Predictions of a model fitted to DFT for known or invented materials.

With ML-r2SCAN, we obtain for Y5RhAu9 in Cm a shear elastic modulus of 34.8 GPa.
Calculations on NiPd3Te in P21 with ML-r2SCAN yield a shear elastic modulus of 31.7 GPa.
Calculations on Ni12Ga7GeAs4 in Pm with ML-r2SCAN yield a shear elastic modulus of 62 GPa.
With ML-r2SCAN, we obtain for Ca2Pt4SnAs3 in P-4m2 a shear elastic modulus of 20.0 GPa.
With ML-r2SCAN, we obtain for HfSnAs2P2O14 in P212121 a shear elastic modulus of 43.4 GPa.
Calculations on Ti4VBi2 in C2 with ML-r2SCAN yield a shear elastic modulus of 44.6 GPa.
Calculations on ScRh2Sb in Fm-3m with ML-r2SCAN yield a shear elastic modulus of 32.1 GPa.
With ML-r2SCAN, we obtain for YbMn6Ge6 in Amm2 a shear elastic modulus of 70 GPa.